Predictions of a model fitted to DFT for possibly hypothetical materials (not calculations):

ML-r2SCAN+rVV10 run on Bi2GeTe5 [P-1, #2] finished: average sound velocity = 1.39 km s⁻¹
ML-HSE06 run on Y2Te3 [C2/c, #15] finished: estimated lowest direct bandgap = 1.57 eV
ML-r²SCAN run on Zn2RuSi [P6_3/mmc, #194] finished: reflectivity at 450 nm = 44.0 %
ML-r²SCAN run on Ba4Mg2CrGa6Ge10 [P-4m2] finished: perceptual lightness L* = 77.8
ML-r²SCAN run on RuPd2In3Al3Y3 [C2, #5] finished: mean atomic volume = 20.3 Å³ per atom
ML-r²SCAN run on ZnScSr [Imm2, #44] finished: absorption cross section per particle volume (C_abs/V) for a small sphere immersed in water, 400 to 700 nm = 29.0 μm²/μm³
ML-r²SCAN run on Rb2Ti6O13 [C2/m] finished: heat capacity per unit mass at constant volume and 298 K = 0.600 kJ/(kg K)
ML-r²SCAN run on Hf2Ag [I4/mmm], (101) surface finished: average surface stress (f_xx + f_yy)/2 (positive in tension) = 2.06 N/m